Estimated by a model fitted to DFT

| formula | symmetry | system | theory | remark | result |
|---|---|---|---|---|---|
| zinc-blende CdTe | F-43m | Ge on Cd's site next to interstitial Mn | estimated hybrid DFT (HSE06) | shallow levels aren't counted | charge-state transition level (+/0) referenced to the VBM 1.34 eV |
| MgO (magnesium oxide) | - | Va_{Mg}–As_{O} | ML-predicted hybrid DFT (HSE06) | shallow levels aren't counted | charge-state transition level (5+/4+) referenced to the VBM 0.38 eV |